Estimates, from a fitted model

Columns: ML-estimated highest zone-centre phonon frequency [cm⁻¹]; ML-estimated linear thermal expansion coefficient [10⁻⁶/K]; ML-estimated volume per atom [Å³/atom]; ML-estimated tensile modulus [gigapascals]
Ca2 O6 Pd1 Rh1 | 647 10.8 11.21 180
O3 Te1 Yb1 | 693 10.5 14.58 120
B0.97Al0.03As | 732 3.9 13.98 260
As2 Ca1 O8 | 985 14.3 14.92 58
Li1 Nb3 O12 Ti2 | 912 8.7 11.44 170
TeSnO5 | 859 5.6 11.79 210
SrNb4O5.85Pt0.15 | 660 8.5 12.91 260
BeGeP2 | 602 5.1 17.40 160
K1 Mn1 S4 Yb1 | 398 17.7 23.7 41
B4Ta | 1006 5.2 8.25 480
Ca2H3Cl | 1075 19.3 14.48 77
As3 K9 O18 W2 | 958 27.7 16.71 46
Cs1 Na1 O4 Se1 | 923 31.5 18.15 36
Gd0.03Y0.97PtMg (P-62m) | 252 13.7 21.2 77
As8 Na6 Zn9 | 231 24.3 20.5 61
H9 Re1 Sr1 | 2084 24.7 9.66 44
ZnS0.9O0.1 | 419 7.4 19.01 90
GaP0.74Sb0.26 | 364 5.7 22.2 120
Ca3 Ga1 N3 | 672 13.3 16.21 130
CuC6 (P6/mmm) | 1786 8.1 9.85 170
Cl3 La3 Mo1 O6 | 800 12.9 16.37 100
EuGeF4 | 470 18.9 15.61 53
Eu0.1Dy0.9H3O3 (P63/m) | 3442 14.1 8.76 90
As1 Mo1 Ru1 | 317 8.8 14.52 240
Co1 Gd2 O6 Se1 | 765 12.2 12.93 120
Bi12 Pr1 Ru4 (Im-3) | 191 14.0 26.1 80
Al1 Li1 S2 | 466 9.0 19.69 60
Ca1 Li6 Sb4 | 350 25.0 21.4 53
PbO0.02S0.98 | 74.3 21.0 26.0 74
N2 Pt1 Rb2 (P-3m1) | 1079 25.5 23.3 41
Cd0.07Hg0.93Se | 180 5.4 28.1 39
K16Mn3Br6Cl16 | 219 32.0 30.1 24